Machine-learning estimates, not calculations

Q: What does ML-HSE06 give for P on N's site next to Zr on Al's site in wurtzite AlN in P63mc?
A: The association energy (EF at the CBM, energy cost of separating the pair) is 0.49 eV.

Task: estimate the surrogate r²SCAN result for interstitial gallium diffusion in rhombohedral TaLiO₃ (charge state +1).
Answer: migration barrier 1.09 eV

Q: What does estimated HSE06 give for a nearest-neighbor V_Si–Nb_Si pair in β-Si₃N₄ in P6₃/m (remark: shallow levels aren't counted)?
A: The (-1/-2) level relative to the valence band maximum is 2.57 eV.

Task: estimate the estimated HSE06 result for a nearest-neighbor Cᵢ–P_N pair in GaN (remark: shallow levels aren't counted).
Answer: (+2/+1) level relative to the valence band maximum 1.61 eV

Q: What does ML-estimated HSE06 give for migration of the W_Be–V_Be pair in wurtzite BeO (charge state -1)?
A: The migration barrier is 2.56 eV.

Task: estimate the surrogate HSE06 result for a nearest-neighbor Coᵢ–Y_Mg pair in MgO.
Answer: association energy ((Y_Mg–Coᵢ)× formed from Y_Mg• + Coᵢ′, energy cost of separating the pair) 0.97 eV

Task: estimate the ML-HSE06 result for a nearest-neighbor Liᵢ–N_O pair in Cu₂O in Pn3̄m (remark: shallow levels aren't counted).
Answer: (+1/0) level relative to the valence band maximum 0.01 eV

Q: What does ML-HSE06 give for a nearest-neighbor V_Si–Ga_Si pair in 3C-SiC?
A: The association energy ((Ga_Si–V_Si)• formed from Ga_Si× + V_Si•, energy cost of separating the pair) is 0.4 eV.

Q: What does ML-predicted HSE06 give for a nearest-neighbor Fᵢ–Cl_Si pair in Si?
A: The association energy ((Cl_Si–Fᵢ)× formed from Cl_Si• + Fᵢ′, energy cost of separating the pair) is 1.98 eV.

Task: estimate the ML-estimated HSE06 result for As on O's site next to interstitial O in α-quartz SiO2 in P3221.
Answer: association energy (EF at midgap, energy cost of separating the pair) 3.85 eV

Q: What does estimated HSE06 give for a nearest-neighbor Fᵢ–Ge_Hf pair in ordered Hf₀.₅Zr₀.₅O₂ in Pc (ordered alloy) (remark: shallow levels aren't counted)?
A: The (-1/-3) level relative to the valence band maximum is 4.3 eV.

Task: estimate the surrogate HSE06 result for a nearest-neighbor V_La–Mo_La pair in hexagonal La₂O₃ in P3̄m1 (remark: shallow levels aren't counted).
Answer: (-3/-4) level's depth below the conduction band minimum 0.6 eV